Machine-learning estimates for possibly hypothetical materials:

[ML-r2SCAN meta-GGA] monoclinic LaAl5Co5Pt2 (C2/m, No. 12): mean sound velocity v_m = 3.18 km s⁻¹